# Machine-learning estimates for real and hypothetical materials (not simulated directly)

crystal; space group; method; longitudinal sound velocity [km/s]
Ta15MnCu2Sb3; No. 6; ML-DFT (r2SCAN); 4.42
Zr7Ta4Ni7Sb; No. 1; ML-DFT (r2SCAN); 4.91
ScRhAu; No. 107; ML-DFT (r2SCAN); 4.35
Fe3O5; P-1; ML-r2SCAN+U; 7.39
CaZr2Ir2; No. 139; ML-DFT (r2SCAN); 4.27
MgRhPdSi; Pmmm; ML-DFT (r2SCAN); 5.38
Ta3Co4; No. 139; ML-DFT (r2SCAN); 4.97
La3Ti2O4N3; I-4m2; ML-DFT (r2SCAN); 6.95
Sc4Cd2IrW2; No. 139; ML-DFT (r2SCAN); 4.38
Sc2CoCu; No. 225; ML-DFT (r2SCAN); 5.49
Sc2Ti3ZnCo3Pd3Se13; Cm; ML-DFT (r2SCAN); 4.31
SrCaGeAsRh; P1; ML-DFT (r2SCAN); 4.26
H23PdC23N6O9; No. 2; ML-r2SCAN+rVV10; 4.07
InW3O9; P-3m1; ML-DFT (r2SCAN); 5.51
SiMo5W9Se22S8; No. 166; ML-r2SCAN+rVV10; 3.68
Ga8NiIr3Pd4; No. 156; ML-DFT (r2SCAN); 4.59
Na5UCo2Br14; No. 129; ML-r2SCAN+U; 2.72
Ra2MgIn3; No. 8; ML-DFT (r2SCAN); 2.89
Y2Cu2ScO4P2; No. 139; ML-r2SCAN+rVV10; 6.16
CrH2P3O10; No. 14; ML-r2SCAN+U; 5.30
Mn2Ni8Ga3Al2Si; No. 166; ML-DFT (r2SCAN); 5.73
La3Pd2Zn2Ge4; No. 71; ML-DFT (r2SCAN); 4.50
Ti4BiSb; No. 65; ML-DFT (r2SCAN); 4.49
Sc5NiSn4; No. 51; ML-DFT (r2SCAN); 4.83